{"formula": "Ni2PbSn3(PO4)6", "sg": "R3, No. 146", "xc": "ML-r2SCAN+U", "mean electron mass [m_e]": 1.23}
{"formula": "BiSbCl8", "sg": "Pnma, No. 62", "xc": "ML-r²SCAN", "bulk modulus [GPa]": 8.9}